At the ML-r²SCAN level, HfNi2 in Cmmm shows a volume-specific absorption cross-section σ_abs/V of a small sphere in H₂O (400–700 nm) of 14 μm²/μm³.
According to ML-r²SCAN, Sc₆SiCo₅ in Cmmm has a volume-specific absorption cross-section σ_abs/V of a small sphere in H₂O (400–700 nm) of 12 μm²/μm³.
At the ML-r²SCAN level, Mg₆Rh₂Cu in P-3m1 shows a volume-specific absorption cross-section σ_abs/V of a small sphere in H₂O (400–700 nm) of 19 μm²/μm³.
According to ML-r2SCAN+rVV10, BaY4As5 in Immm has a volume-specific absorption cross-section σ_abs/V of a small sphere in H₂O (400–700 nm) of 14 μm²/μm³.
According to ML-r²SCAN, Sc₂InTi in P4mm has a volume-specific absorption cross-section σ_abs/V of a small sphere in H₂O (400–700 nm) of 17 μm²/μm³.
According to ML-r²SCAN, Sc₇Nb₂AlZn₁₂ in P4/mmm has a volume-specific absorption cross-section σ_abs/V of a small sphere in H₂O (400–700 nm) of 15 μm²/μm³.
According to ML-r²SCAN, YCu₂Ga₉ in I4₁/amd has a volume-specific absorption cross-section σ_abs/V of a small sphere in H₂O (400–700 nm) of 7.5 μm²/μm³.
According to ML-r²SCAN, La₂PdZn₅ in Cmcm has a volume-specific absorption cross-section σ_abs/V of a small sphere in H₂O (400–700 nm) of 21 μm²/μm³.
According to ML-r²SCAN, BaY₆In₂ in P4/mmm has a volume-specific absorption cross-section σ_abs/V of a small sphere in H₂O (400–700 nm) of 23 μm²/μm³.
According to ML-r²SCAN, Ba₂Cu₆P₅ in I4/mmm has a volume-specific absorption cross-section σ_abs/V of a small sphere in H₂O (400–700 nm) of 21 μm²/μm³.
At the ML-r2SCAN+rVV10 level, ZnPt₃O₈ in R-3m shows a volume-specific absorption cross-section σ_abs/V of a small sphere in H₂O (400–700 nm) of 4.5 μm²/μm³.
At the ML-r²SCAN level, Y₁₄MnAl₇Si₂₈Mo₄Ir₂₁ in P3m1 shows a volume-specific absorption cross-section σ_abs/V of a small sphere in H₂O (400–700 nm) of 13 μm²/μm³.
According to ML-r2SCAN+rVV10, Ba12Co8Sb25C10 in R3m has a volume-specific absorption cross-section σ_abs/V of a small sphere in H₂O (400–700 nm) of 14 μm²/μm³.
At the ML-r²SCAN level, Ho₆P₅ in C2/m shows a volume-specific absorption cross-section σ_abs/V of a small sphere in H₂O (400–700 nm) of 12 μm²/μm³.
At the ML-r²SCAN level, AgCu₆Zn₆ in I4mm shows a volume-specific absorption cross-section σ_abs/V of a small sphere in H₂O (400–700 nm) of 19 μm²/μm³.
According to ML-r2SCAN+rVV10, Sr₄Ge₂Bi₅ in P2/m has a volume-specific absorption cross-section σ_abs/V of a small sphere in H₂O (400–700 nm) of 19 μm²/μm³.
At the ML-r²SCAN level, Y₆Rh₂In in Immm shows a volume-specific absorption cross-section σ_abs/V of a small sphere in H₂O (400–700 nm) of 18 μm²/μm³.
According to ML-r²SCAN, Ca3Ga2Cu2 in I4/mmm has a volume-specific absorption cross-section σ_abs/V of a small sphere in H₂O (400–700 nm) of 30 μm²/μm³.
According to ML-r²SCAN, Nb₄CrFe₃ in P4/mmm has a volume-specific absorption cross-section σ_abs/V of a small sphere in H₂O (400–700 nm) of 9 μm²/μm³.
At the ML-r²SCAN level, NbPdAu₂ in Pmmn shows a volume-specific absorption cross-section σ_abs/V of a small sphere in H₂O (400–700 nm) of 12 μm²/μm³.
At the ML-r²SCAN level, CaY₃₄Mg₂₇Ga₄Ni₁₄ in Pmmm shows a volume-specific absorption cross-section σ_abs/V of a small sphere in H₂O (400–700 nm) of 21 μm²/μm³.
According to ML-r2SCAN+rVV10, Y₈RhAs₃Te₄ in R-3m has a volume-specific absorption cross-section σ_abs/V of a small sphere in H₂O (400–700 nm) of 9 μm²/μm³.
According to ML-r²SCAN, SrIn in I4/mmm has a volume-specific absorption cross-section σ_abs/V of a small sphere in H₂O (400–700 nm) of 26 μm²/μm³.
According to ML-r²SCAN, Np14Si2B7Pd3Au14 in Immm has a volume-specific absorption cross-section σ_abs/V of a small sphere in H₂O (400–700 nm) of 17 μm²/μm³.